| Formula | Symmetry | Case | Method | Remark | Result |
|---|---|---|---|---|---|
| Re(0001) on top of α-cristobalite-type SiO2(001) | - | - | ML-r2SCAN+rVV10 with HSE06 band edges | - | E_c − E_F at the interface 3.37 eV |
| orthorhombic Sr2ScGaO5 | - | Ga-site Fe (FeGa) | ML-PBE0 | further charges may be stable | (0/-) level relative to the valence band maximum 3.41 eV |
| MgHf2WC4 | R3m, #160 | - | ML-DFT-r2SCAN | - | electron-phonon resistivity at 300 K 50 μΩ·cm |
| YbPt2Si2 | I4/mmm, #139 | - | ML-DFT-r2SCAN | - | plasma frequency ω_p 4.36 eV |
| Mg2Sn4Sb6O21 | P-1 | - | ML-DFT-r2SCAN | - | shear modulus 57 GPa |
| PbTiO3/Ba0.5Pb0.5Sn0.25Ti0.75O3 on SrTiO3(001) | - | - | an ML model of a dielectric-dependent hybrid + SOC | this method failed a lab check | conduction-band edge of Ba0.5Pb0.5Sn0.25Ti0.75O3 above that of PbTiO3 -0.08 eV |
| (101)-oriented ZnRu3IrAs2 surface | Pnma, #62 | - | ML-DFT-r2SCAN | - | E_ads(F) from r2SCAN -0.53 eV |
| Cs2Rb3Li2Ag8V5O20 | I222 | - | ML-r2SCAN+rVV10 | - | m_e* 1.66 m0 |
| Pm-3m FeRh(110) on Fm-3m RbF(100) | - | - | ML-r2SCAN+rVV10 | this method failed a lab check | work of separation W_sep 0.47 J/m^2 |
| a-(ZrO2)0.837(Nb2O5)0.099(La2O3)0.064 | - | - | ML-r2SCAN+rVV10 | a learned potential made the glass | tensile modulus 122 GPa |
| tetragonal Ti5Si4(100) covered by bcc Li(110) | - | - | ML-r2SCAN+rVV10 | this method failed a lab check | work of separation W_sep 2.01 J/m^2 |
| YMgRh2IrZn | Cm, #8 | - | ML-DFT-r2SCAN | - | plasma frequency ω_p 3.52 eV |